Estimated by a model fitted to DFT

Crystal; Theory; Ideal work of separation (W_sep) [J/m²]
VTc (111) covered by TiSi2 (021) (Cmcm); estimated r2SCAN+rVV10; 4.61
Pnma HfSi(210) on Fm-3m ZrN(100); estimated r2SCAN+rVV10; 1.73